{"formula": "a-ScTaOxNy (Sc:Ta = 53:47, O:N = 88:12)", "xc": "ML-r²SCAN", "remark": "a learned potential made the glass", "energy of formation per atom [eV atom⁻¹]": -2.91}
{"formula": "NaCu2B3S6", "sg": "I-42d, #122", "xc": "ML-HSE06", "predicted energy band gap [eV]": 3.05}
{"formula": "InAl2As3", "sg": "Cc, #9", "case": "Tl_In", "xc": "ML-r2SCAN+rVV10 with HSE06 band edges", "remark": "further charges may be stable", "ε(1−/0) − Ev [eV]": 1.98}
{"formula": "Mg contact to 6H-SiC(000-1)", "xc": "ML-r²SCAN", "interface energy [J/m^2]": 1.08}
{"formula": "CoAl(110) on AlPO4(10−12) (berlinite structure)", "xc": "ML-r2SCAN+rVV10 with HSE06 band edges", "Ec − EF at the interface [eV]": 2.89}
{"formula": "a-Zn0.52W0.24Ge0.24O1.72", "xc": "ML-r2SCAN+rVV10", "remark": "a learned potential made the glass", "ΔE_form [eV atom⁻¹]": -1.86}
{"formula": "ZnTe", "sg": "F-43m", "case": "Zn migration by the interstitial mechanism, charge: 2, path: the easiest", "xc": "ML-r2SCAN+rVV10 on a learned potential's paths", "diffusion barrier [eV]": 0.36}
{"formula": "RbTiO(NO3)3", "sg": "P21/c", "xc": "ML-r2SCAN+rVV10", "predicted energy band gap [eV]": 3.19}
{"formula": "Ba2Ho7In14PPd15", "sg": "Cmcm, #63", "xc": "ML-r²SCAN", "incompressibility [GPa]": 86}
{"formula": "a-Al0.67Hf0.17Si0.16O1.665", "xc": "ML-r2SCAN+rVV10", "remark": "a learned potential made the glass", "ΔE_form [eV atom⁻¹]": -3.26}
{"formula": "SrCa3Cu2As4O16", "sg": "P-1", "xc": "ML-r²SCAN", "CBM effective mass [mₑ]": 20.8}
{"formula": "Sn5Ni4P4", "sg": "I4/m, #87", "case": "(110) surface plane", "xc": "ML-r²SCAN", "workfunction [eV]": 4.40}
{"formula": "Lu2TeO6", "sg": "Pnnm, #58", "xc": "ML-r²SCAN", "predicted energy band gap [eV]": 3.76}
{"formula": "Na2Te6RuRh2", "sg": "C2/m", "xc": "ML-r2SCAN+rVV10", "predicted energy band gap [eV]": 0.30}
{"formula": "Zr3Au on BP(110)", "xc": "ML-r²SCAN", "interface energy [J/m^2]": 0.13}
{"formula": "amorphous Ti0.41Hf0.4Ba0.14Ta0.05Ox", "xc": "ML-r2SCAN+rVV10", "remark": "a learned potential made the glass", "ΔE_form [eV atom⁻¹]": -3.50}
{"formula": "RbLiGd2S4", "sg": "Cmcm, #63", "case": "T/K = 300", "xc": "ML-r²SCAN", "isotopically pure lattice thermal conductivity [W/m·K]": 2.93}
{"formula": "Zr2Pt2GaSb", "sg": "I-42d", "case": "Si on Sb's site", "xc": "ML-HSE06", "remark": "further charges may be stable", "ε(1−/0) − Ev [eV]": 0.04}
{"formula": "KMnCl4F16", "sg": "C2, #5", "xc": "ML-r2SCAN+U+rVV10", "CBM effective mass [mₑ]": 13.6}
{"formula": "Ba8Bi3AsSe2", "sg": "C2, #5", "case": "V_Se^{×}, Se-rich conditions", "xc": "ML-r2SCAN+rVV10", "defect formation energy [eV]": 4.92}
{"formula": "1L α-In2Se3 (tetrahedral In down) on a NbN(100) electrode", "xc": "ML-r2SCAN+rVV10", "work of separation without relaxation [J/m^2]": 1.47}
{"formula": "La2BiTaO7", "sg": "C2221", "xc": "ML-r²SCAN", "remark": "without LO-TO splitting", "maximum zone-center phonon frequency (no LO-TO splitting) [cm-1]": 785}
{"formula": "Sr2SiO4", "sg": "Cmc21, #36", "case": "(100) surface plane, from the bulk band edges", "xc": "ML-r²SCAN", "ionization potential (IP) [eV]": 4.10}
{"formula": "TaC4O4F(H2O)2 in bilayer form", "xc": "ML-r2SCAN+rVV10", "remark": "this method failed a lab check", "W_sep [J/m^2]": 0.377}
{"formula": "interface between Ga0.6Y0.4O1.09N0.27 and 4H-SiC", "xc": "ML-r2SCAN with hybrid band edges", "remark": "a learned potential made the glass; this method failed a lab check", "conduction band offset (Ga0.6Y0.4O1.09N0.27 relative to 4H-SiC) [eV]": -0.51}
{"formula": "FrNaCdSe2", "sg": "I-4m2, #119", "case": "(107) surface plane", "xc": "ML-r2SCAN+rVV10", "surface formation energy [J/m^2]": 0.42}
{"formula": "Na2Cu2O3", "sg": "I41/amd, #141", "xc": "ML-r²SCAN", "incompressibility [GPa]": 79}
{"formula": "1L Sb2Te3 on an IrTe2 electrode", "xc": "ML-r2SCAN+rVV10", "work of separation without relaxation [J/m^2]": 0.34}
{"formula": "Ba2NF(0001) with an Ir2Si(100) overlayer", "xc": "ML-r2SCAN+rVV10 with HSE06 band edges", "remark": "this method failed a lab check", "Ec − EF at the interface [eV]": 1.57}
{"formula": "β-NaFeO2-structured MgSiN2(100) with a Pt(111) overlayer", "xc": "ML-r2SCAN+rVV10 with HSE06 band edges", "Ec − EF at the interface [eV]": 3.65}
{"formula": "amorphous Sc50Ta32Zr18 oxide", "xc": "ML-r²SCAN", "remark": "a learned potential made the glass", "εs": 21.4}
{"formula": "NdPt2(110)/BaMg2P2(0001) stack", "xc": "ML-r2SCAN+rVV10", "remark": "this method failed a lab check", "ideal work of separation [J/m^2]": 1.92}